Estimates for ideal, clean interfaces

When P6/mmm YSi2(11-20) on Fm-3m Rb2PtCl6(110) is calculated with surrogate r2SCAN+rVV10 (remark: this method failed a lab check: work of separation), the work of separation (WoS) is 0.55 J m⁻².
We ran surrogate r2SCAN+rVV10 on P63/mmc RhTe(10-11) on Pmmn Ag3Sn(100) and found that its work of separation (WoS) is 1.74 J m⁻².
We ran surrogate r2SCAN+rVV10 on TaN-terminated ε-TaN-structured TaN (11−21) covered by Pt (001) (remark: this method has passed no lab check, and failed one on pairs that react) and found that its interfacial cleavage energy is 4.02 J m⁻².
We ran surrogate r2SCAN+rVV10 on orthorhombic CrB (111) on orthorhombic Ti9Se2 (010) and found that its work of separation (WoS) is 3.02 J m⁻².
When Ba(110) on NbB(010) (CrB structure) is calculated with surrogate r2SCAN+rVV10 (remark: this method has passed no lab check, and failed one on pairs that react), the interfacial cleavage energy is 1.56 J m⁻².
We ran surrogate r2SCAN+rVV10 on monoclinic Ca3V2O8 (11-2) on α-CdP2 (100) and found that its work of separation (WoS) is 0.65 J m⁻².
We ran surrogate r2SCAN+rVV10 on rhombohedral HgIn (10-14) on fcc Cu (110) and found that its work of separation (WoS) is 2.17 J m⁻².
When P63/mcm Zr5Al3C(10-11) on P63/mmc MoS2(0001) is calculated with surrogate r2SCAN+rVV10 (remark: this method failed a lab check: work of separation), the work of separation (WoS) is 1.25 J m⁻².
When hexagonal Ni3N (0001) on tetragonal LaCuOS (101) is calculated with surrogate r2SCAN+rVV10 (remark: this method failed a lab check: work of separation), the work of separation (WoS) is 2.03 J m⁻².
We ran surrogate r2SCAN+rVV10 on monoclinic As2Te3 (100) on PbFCl-type LaSF (001) and found that its work of separation (WoS) is 0.32 J m⁻².
When P63/mmc PtSb(10-11) on F-43m ZnSe(111)B is calculated with surrogate r2SCAN+rVV10 (remark: this method failed a lab check: work of separation), the work of separation (WoS) is 1.22 J m⁻².
When Fm-3m Cu(100) on F-43m NbRuSb(100) is calculated with surrogate r2SCAN+rVV10 (remark: this method failed a lab check: work of separation), the work of separation (WoS) is 2.5 J m⁻².